ML-HSE06 hybrid DFT gives the (11-20) surface of Pb6SiO8 in P63mc (from the bulk band edges) an ionisation energy of 5.53 eV.